Approximate values: calculated results with some random noise added.

The predicted transition level ε(0/-1) measured from the VBM for a substitutional La impurity at the Hf site next to a substitutional Ta impurity at the Hf site (La_Hf–Ta_Hf) in HfZrO₄ (Pc, monoclinic, atomically ordered alloy), using approximate HSE06, is 5.0 eV.
What does approximate r2SCAN give for the transition level ε(+1/0) measured from the VBM of a substitutional Ca impurity at the Ga site next to a substitutional Mg impurity at the Ga site (Ca_Ga–Mg_Ga) in α-GaN (remark: the host may rearrange around Ca_Ga–Mg_Ga(+1))? about -0.1 eV.
For the transition level ε(+1/-2) measured from the VBM for Zr on Sc's site next to a vacancy of Sc in cubic Sc2O3 (Ia-3) (remark: the host may rearrange around Zr_Sc–v_Sc(+1)), the approximate r2SCAN value is 0.84 eV.
Approximate HSE06 puts the transition level ε(-1/-2) measured from the VBM for a substitutional Li impurity at the Ga site next to a F interstitial (Li_Ga–Fᵢ) in wurtzite GaN (remark: Li_Ga–F_i can rearrange into a lower defect) at about 2.46 eV.
